Estimates from a network trained on simulations for known or invented materials (not simulated directly):

PrHfCo4 (space group P63mc), (0001)-oriented surface by ML-r²SCAN => specific surface energy 1.5 J/m2